These calculated values have been blurred a little, so none is exact

{"formula": "orthorhombic HfO2", "sg": "Pca21, no. 29", "case": "Mg_{Hf}–C_{O} complex", "xc": "approximate DFT-HSE06", "remark": "C_O–Mg_Hf(-2) has rearranged away from the named sites; the host may rearrange around C_O–Mg_Hf(-2)", "(−/2−) defect level above the top of the valence band [eV]": 3.61}